Estimated by a model fitted to DFT

At the ML-predicted HSE06 hybrid DFT level, a complex of manganese on the aluminum site and a beryllium interstitial defect (Mn_{Al}–Be_{i}) in θ-aluminum(III) oxide (remark: shallow levels aren't counted) shows a (+1/-1) level's depth below the conduction band minimum of 1.02 eV.
According to surrogate HSE06 hybrid DFT, a complex of manganese on the gallium site and a chlorine interstitial defect (Mn_{Ga}–Cl_{i}) in beta-gallium sesquioxide (C2/m, #12) (remark: shallow levels aren't counted) has a (-1/-2) level's depth below the conduction band minimum of 0.07 eV.
At the ML-HSE06 hybrid DFT level, a complex of manganese on the zirconium site and silicon on the zirconium site (Mn_{Zr}–Si_{Zr}) in hafnium zirconate (Pc, #7) (ordered arrangement of the alloy atoms) (remark: shallow levels aren't counted) shows a (0/-1) level's depth below the conduction band minimum of 3.61 eV.
At the ML-estimated HSE06 hybrid DFT level, a complex of aluminum on the silicon site and scandium on the germanium site (Al_{Si}–Sc_{Ge}) in zincblende SiGe (F-43m, #216) (ordered arrangement of the alloy atoms) (remark: shallow levels aren't counted) shows a (0/-1) level's depth below the conduction band minimum of 0.91 eV.
According to ML-HSE06 hybrid DFT, a complex of tantalum on the strontium site and a nickel interstitial defect (Ta_{Sr}–Ni_{i}) in tetragonal strontium titanium trioxide (I4/mcm, #140) (remark: shallow levels aren't counted) has a (+2/+1) level's depth below the conduction band minimum of 0.34 eV.
At the ML-estimated HSE06 hybrid DFT level, a complex of calcium on the hafnium site and silicon on the oxygen site (Ca_{Hf}–Si_{O}) in monoclinic hafnium(IV) oxide (P21/c, #14) (remark: shallow levels aren't counted) shows a (-2/-3) level's depth below the conduction band minimum of 1.71 eV.
At the surrogate HSE06 hybrid DFT level, a complex of silicon on the boron site and a sodium interstitial defect (Si_{B}–Na_{i}) in h-boron nitride (remark: shallow levels aren't counted) shows a (+1/0) level's depth below the conduction band minimum of 2.96 eV.
According to ML-predicted HSE06 hybrid DFT, a complex of carbon on the nitrogen site and niobium on the gallium site (C_{N}–Nb_{Ga}) in gallium mononitride (remark: shallow levels aren't counted) has a (+1/0) level's depth below the conduction band minimum of 0.4 eV.
At the surrogate HSE06 hybrid DFT level, a complex of carbon on the aluminum site and zinc on the aluminum site (C_{Al}–Zn_{Al}) in aluminium nitride (remark: shallow levels aren't counted) shows a (+1/0) level's depth below the conduction band minimum of 4.63 eV.
At the ML-HSE06 hybrid DFT level, Se on P's site next to interstitial Cl in zinc-blende GaP (F-43m) (remark: shallow levels aren't counted) shows a (+2/0) level's depth below the conduction band minimum of 1.57 eV.
According to ML-HSE06 hybrid DFT, Ag on W's site next to F on S's site in 2H-WS2 (P63/mmc) (remark: shallow levels aren't counted) has a (-1/-2) level's depth below the conduction band minimum of 0.63 eV.
According to estimated HSE06 hybrid DFT, a complex of nitrogen on the oxygen site and zirconium on the zinc site (N_{O}–Zr_{Zn}) in zinc monoxide (remark: shallow levels aren't counted) has a (+2/+1) level's depth below the conduction band minimum of 2.47 eV.
At the ML-HSE06 hybrid DFT level, Ag on Be's site next to Zr on Be's site in wurtzite BeO (remark: shallow levels aren't counted) shows a (+1/0) level's depth below the conduction band minimum of 3.16 eV.
At the estimated HSE06 hybrid DFT level, B on Sn's site next to Ge on Sn's site in α-SnO (P4/nmm) (remark: shallow levels aren't counted) shows a (0/-1) level's depth below the conduction band minimum of 0.14 eV.
At the estimated HSE06 hybrid DFT level, Na on Mg's site next to P on Mg's site in MgO (Fm-3m) (remark: shallow levels aren't counted) shows a (+2/0) level's depth below the conduction band minimum of 3.24 eV.
At the ML-HSE06 hybrid DFT level, a complex of substitutional germanium and substitutional palladium (Ge_{Si}–Pd_{Si}) in elemental silicon (remark: shallow levels aren't counted) shows a (+1/0) level's depth below the conduction band minimum of 0.82 eV.
According to surrogate HSE06 hybrid DFT, a complex of barium on the zirconium site and gallium on the zirconium site (Ba_{Zr}–Ga_{Zr}) in monoclinic zirconium(IV) oxide (P21/c, #14) (remark: shallow levels aren't counted) has a (-1/-3) level's depth below the conduction band minimum of 3 eV.
At the ML-estimated HSE06 hybrid DFT level, a complex of tungsten on the hafnium site and zinc on the hafnium site (W_{Hf}–Zn_{Hf}) in hafnon (hafnium(IV) silicate) (remark: shallow levels aren't counted) shows a (0/-1) level's depth below the conduction band minimum of 3.63 eV.
At the ML-estimated HSE06 hybrid DFT level, a complex of silver on the gallium site and lithium on the zinc site (Ag_{Ga}–Li_{Zn}) in indium gallium zinc oxide (P2/m, #10) (ordered arrangement of the alloy atoms) (remark: shallow levels aren't counted) shows a (-1/-2) level's depth below the conduction band minimum of 1.65 eV.
According to ML-estimated HSE06 hybrid DFT, F on O's site next to W on Sn's site in rutile SnO2 (P42/mnm) (remark: shallow levels aren't counted) has a (+3/+2) level's depth below the conduction band minimum of 1.01 eV.
According to ML-predicted HSE06 hybrid DFT, a complex of carbon on the fluorine site and carbon on the fluorine site (C_{F}–C_{F}) in fluorite calcium difluoride (remark: shallow levels aren't counted) has a (+1/0) level's depth below the conduction band minimum of 4.2 eV.
According to ML-estimated HSE06 hybrid DFT, a complex of beryllium on the yttrium site and nitrogen on the oxygen site (Be_{Y}–N_{O}) in cubic yttrium sesquioxide (Ia-3, #206) (remark: shallow levels aren't counted) has a (+4/+3) level's depth below the conduction band minimum of 5.08 eV.
At the surrogate HSE06 hybrid DFT level, a complex of sodium on the tungsten site and a fluorine interstitial defect (Na_{W}–F_{i}) in 2H-tungsten(IV) selenide (remark: shallow levels aren't counted) shows a (-1/-2) level's depth below the conduction band minimum of 0.84 eV.
At the ML-estimated HSE06 hybrid DFT level, Te on C's site next to Te on C's site in 4H-SiC (P63mc) (remark: shallow levels aren't counted) shows a (+2/+1) level's depth below the conduction band minimum of 0.83 eV.
At the ML-predicted HSE06 hybrid DFT level, a complex of carbon on the gallium site and a copper interstitial defect (C_{Ga}–Cu_{i}) in gallium monoarsenide (remark: shallow levels aren't counted) shows a (+2/0) level's depth below the conduction band minimum of 0.7 eV.
At the estimated HSE06 hybrid DFT level, a complex of fluorine on the oxygen site and zinc on the silicon site (F_{O}–Zn_{Si}) in low quartz (silicon(IV) oxide) (remark: shallow levels aren't counted) shows a (0/-1) level's depth below the conduction band minimum of 6.27 eV.